Rough figures, taken from calculations and perturbed at random.

Density functional theory with approximate DFT (r2SCAN) puts the activation energy of diffusion for migration of the $\mathrm{Ru_{Ti}}$–$\mathrm{Vac_{Ti}}$ pair in Ti (P6$_3$/mmc, hcp) at about 3.15 eV.
For a system consisting of Pd migration by the vacancy mechanism in W (Im-3m, bcc, on W's site, paired with a vacancy of W), the approximate DFT (r2SCAN) activation energy of diffusion is 4.34 eV.
The partitioning energy (bulk Ge minus bulk Si) for N replacing Ge or Si at the interface between Ge and the Si(110) substrate (1.59×10¹⁴ atoms/cm²) (remark: another sort of site lies lower), according to approximate hybrid DFT (HSE06), is 0.53 eV.
Modelling a carbon atom occupying an oxygen lattice site neighboring an yttrium atom occupying a zirconium lattice site in HfZrO$_4$ (Pc, compositionally ordered alloy) with approximate hybrid DFT (HSE06), one finds that the pairing energy (isolated defects minus complex) for $\mathrm{C_{O}}$′ + $\mathrm{Y_{Zr}}$′ ⇌ ($\mathrm{C_{O}}$-$\mathrm{Y_{Zr}}$)′′ is -0.46 eV.
Going by approximate hybrid DFT (HSE06), the VBO (In$_{0.5}$Al$_{0.5}$As − In$_{0.5}$Ga$_{0.5}$As) for the junction between the In$_{0.5}$Al$_{0.5}$As layer and the underlying (001)-oriented In$_{0.5}$Ga$_{0.5}$As should be about -0.16 eV.
For SnSe2 on MoSi2N4, we find the approximate r2SCAN+rVV10 with HSE06 band edges CBO (SnSe$_2$ − MoSi$_2$N$_4$) to be -1.6 eV.
With the approximate hybrid DFT (HSE06) functional, the highest transition-state energy among solute hops for Cl migration by the vacancy mechanism in La2O3 (P-3m1, hexagonal, on O's site, paired with a vacancy of O, charge +1) (remark: If the spin changes on the way, to 2 unpaired electrons, the barrier in r2SCAN could be as low as 2.40 eV; If the spin changes on the way, to 2 unpaired electrons, the barrier in HSE06 could be as low as 2.57 eV) works out to about 2.43 eV.
We consider interstitial cobalt diffusion in ZrSiO$_4$ (I4$_1$/amd, zircon-type, q=+1, unpaired electrons: 2) (remark: By the program's test, r2SCAN's top is a crossing of two electronic states, and not a smooth saddle), for which the approximate hybrid DFT (HSE06) migration energy along [0 0 1] is 0.06 eV.
Q: What is the approximate r2SCAN (VASP, relaxed, spin orbit: False) segregation energy E$_{seg}$ from the bulk for substitutional In on Si site 1 (1 Ti and 4 Si neighbors) in layer 2 of the a-Ti$_{0.50}$Si$_{0.50}$/Si interface (sample 2)? A: -1.30 eV.
Method: approximate DFT (r2SCAN); property: shift in band alignment of Al$_{0.5}$Ga$_{0.5}$As with respect to GaAs; structure: interfacial As-site P in the Al$_{0.5}$Ga$_{0.5}$As/GaAs(001) heterostructure (0.78×10¹⁴ atoms/cm²); value: about 0.0 eV.
For reference, the approximate DFT (r2SCAN) intergranular segregation free energy for O in the Al matrix (T = 850 K) is -0.21 eV.
